ML estimates for materials that may not exist (not calculations).

[ML-r²SCAN+rVV10 with HSE06 band edges] tetragonal BaO2(001)/monoclinic TaON(11-1) heterojunction: valence offset (film less substrate) = 0.50 eV
[ML-r²SCAN+rVV10 with HSE06 band edges] defect chalcopyrite ZnIn2Se4(001)/cubic SrN2O6(111) heterojunction: valence offset (film less substrate) = 4.25 eV
[ML-r²SCAN+rVV10 with HSE06 band edges] trigonal Rb2PtC2(11-20)/cubic NaBr(100) heterojunction: valence offset (film less substrate) = 3.52 eV
[ML-r²SCAN+rVV10 with HSE06 band edges] rhombohedral NaScO2(10-11)/tetragonal GeO2(100) heterojunction: valence offset (film less substrate) = 1.28 eV
[ML-r²SCAN+rVV10 with HSE06 band edges] rhombohedral YOF(0001)/orthorhombic Ag2BaSnS4(010) heterojunction: valence offset (film less substrate) = -2.37 eV
[ML-r²SCAN+rVV10 with HSE06 band edges] orthorhombic KNbO3(100)/BaGeS3(100) (Pm-3m) heterojunction: valence offset (film less substrate) = -2.02 eV
[ML-r²SCAN+rVV10 with HSE06 band edges] R3m ZrCl2(0001) on P212121 BaSiO3(001): valence offset (film less substrate) = 2.19 eV
[ML-r²SCAN+rVV10 with HSE06 band edges] tetragonal SrHBr(001)/orthorhombic Cd2GeAs4(100) heterojunction: valence offset (film less substrate) = -1.98 eV